Machine-learning estimates (not first-principles results).

crystal	symmetry	system	functional	remark	result
Zr3Ge	P42/n	(001) surface	ML-r2SCAN meta-GGA	-	work function 3.84 eV
Sr₂AsO₃(101̄0) surface	P3̄m1	-	ML-RPBE	-	adsorption energy of Cl by RPBE -1.58 eV
amorphous molybdenum-nickel-aluminum-silicon alloy (60 at.% Mo, 17 at.% Ni, 13 at.% Al and 10 at.% Si)	-	-	ML-r2SCAN meta-GGA	a learned potential made the glass; the modulus is about 15% above a fully relaxed glass's	Young's modulus 178 GPa
cubic GeTe (100)/B1 KF (100) heterojunction	-	-	ML-r²SCAN+rVV10 with HSE06 band edges	-	valence offset (film less substrate) 3.80 eV